At the ML-DFT (r2SCAN) level, CaCu2Sn2 (P4/nmm) shows a predicted Eg of 0.00 eV.